ML estimates for known or invented materials (not simulated directly).

* Ge2 Ir1 Sm1 [Immm, no. 71]: ML-DFT (r2SCAN) enthalpy of formation -0.9 eV/atom
* SrPdSn2Ge [I4mm]: ML-DFT (r2SCAN) enthalpy of formation -0.6 eV/atom